Mn dissolved in Pt at 900 K | ML-r2SCAN meta-GGA | free energy change per solute atom on segregation from the bulk to grain boundaries 0.09 eV
Cr15 O88 S1 Ta16 in No. 160 | ML-r²SCAN+rVV10 | estimated E$_{gap}$ 2.16 eV